an ML model of the study of a defect (r2SCAN+rVV10, against HSE06's band edges) predicts that interstitial C in HgCdZn2Te4 (space group I-4) (remark: further charges may be stable) has a defect formation energy at mid-gap under the most favorable growth conditions of 4.97 eV.